Likewise, SrRh (#221) possesses an ML-estimated T_m of 1097 K.
Likewise, Ba2NiN2 possesses an ML-estimated T_m of 1338 K.
Likewise, SmSBr (#166) possesses an ML-estimated T_m of 1291 K.
Likewise, OIrSn possesses an ML-estimated T_m of 1673 K.